Approximate values: calculated results with some random noise added.

The approximate DFT-r2SCAN prediction for the segregation energy from bulk In0.25Ga0.75N of Sc replacing Ga or In at the interface of In0.25Ga0.75N grown on GaN(0001) (2.85·10¹⁴ at./cm²) (remark: a nearly equal site gives another shift) is about -0.05 eV.
The entry for carbon occupying the germanium site at the interface of GaAs grown on (001)-oriented germanium (1.55·10¹⁴ at./cm²) records the approximate DFT-r2SCAN segregation energy relative to bulk germanium as -0.36 eV.
With the approximate DFT-r2SCAN functional, the segregation energy from bulk Si0.25Ge0.75 for the Ge/Si0.25Ge0.75(001) heterojunction with Cu incorporated interstitially at the interface (1.59·10¹⁴ at./cm²) (remark: another sort of site lies lower; the alloy is an ordered stand-in) works out to about 0.0 eV.
Q: What is the approximate DFT-r2SCAN segregation energy from bulk Si0.5Ge0.5 for Na in an interfacial interstitial site of the Si0.5Ge0.5/Si(110) heterostructure (1.19·10¹⁴ at./cm²) (remark: the alloy is an ordered stand-in)? A: about -0.06 eV.
In approximate DFT-r2SCAN, the segregation energy relative to bulk germanium associated with Pb_Ge or Pb_Si at the Si0.5Ge0.5/Ge(001) heterointerface (1.55·10¹⁴ at./cm²) (remark: the alloy is an ordered stand-in) is about 0.05 eV.
Next is the Ge/Si0.25Ge0.75(001) heterojunction with Na incorporated interstitially at the interface (1.59·10¹⁴ at./cm²) (remark: the alloy is an ordered stand-in), where approximate DFT-r2SCAN puts the segregation energy from bulk Si0.25Ge0.75 at about 0.0 eV.
Within approximate DFT-r2SCAN, the segregation energy from bulk Si0.5Ge0.5 for Bi replacing Ge or Si at the interface between Si0.5Ge0.5 and the Si(111) substrate (0.65·10¹⁴ at./cm²) (remark: the alloy is an ordered stand-in) comes to 0.0 eV.
In this work, the segregation energy relative to bulk germanium for B in place of Ge or Si at the interface of Ge on Si(001) (0.84×10¹⁴ per cm²) at the approximate DFT-r2SCAN level is about 0.03 eV.
Within the approximate DFT-r2SCAN approximation, the segregation energy from bulk In0.5Ga0.5P for Mg in place of Ga or In at the interface of In0.5Ga0.5P on GaAs(001) (1.56×10¹⁴ per cm²) takes the value about -0.2 eV.
[approximate DFT-r2SCAN] The segregation energy from bulk Si0.75Ge0.25 for Pb in place of Ge or Si at the interface of Si on Si0.75Ge0.25(001) (1.66×10¹⁴ per cm²) (remark: the alloy is an ordered stand-in) is about -0.03 eV.
The approximate DFT-r2SCAN result for the segregation energy from bulk In0.5Al0.5As of germanium incorporated on aluminum, gallium or indium sites at the interface between In0.5Al0.5As and the In0.5Ga0.5As(001) substrate (1.44·10¹⁴ at./cm²) is about -0.1 eV.
Note that the approximate DFT-r2SCAN segregation energy relative to bulk silicon for N in place of Ge or Si at the interface of Si on Si0.75Ge0.25(001) (1.66×10¹⁴ per cm²) (remark: another sort of site lies lower; the alloy is an ordered stand-in; a nearly equal site gives another shift) is about -0.14 eV.
Using approximate DFT-r2SCAN, we find that the segregation energy from bulk GaAs for Zn replacing Al or Ga at the interface of Al0.5Ga0.5As grown on GaAs(001) (0.78·10¹⁴ at./cm²) is 0.0 eV.
The approximate DFT-r2SCAN value of the segregation energy from bulk Si0.5Ge0.5 for H as an interstitial at the interface of Si0.5Ge0.5 on Ge(001) (0.78×10¹⁴ per cm²) (remark: the alloy is an ordered stand-in) is 0.0 eV.
When Zn replacing Ge or Si at the interface between Si0.75Ge0.25 and the Si(001) substrate (1.69·10¹⁴ at./cm²) (remark: the alloy is an ordered stand-in) is treated with approximate DFT-HSE06, the segregation energy relative to bulk silicon is -0.3 eV.
Approximate DFT-HSE06 puts the segregation energy relative to bulk germanium for Se_Ge or Se_Si at the Si0.5Ge0.5/Ge(001) heterointerface (1.55·10¹⁴ at./cm²) (remark: the alloy is an ordered stand-in) at -0.2 eV.
For the segregation energy from bulk In0.5Ga0.5P of Be in place of Al, Ga or In at the interface of In0.5Al0.5P on In0.5Ga0.5P(001) (1.55×10¹⁴ per cm²), approximate DFT-HSE06 yields about 0.0 eV.
Next is Li in an interfacial interstitial site of the Si0.5Ge0.5/Si(111) heterostructure (1.95·10¹⁴ at./cm²) (remark: the alloy is an ordered stand-in), where approximate DFT-r2SCAN puts the segregation energy from bulk Si0.5Ge0.5 at about 0.05 eV.
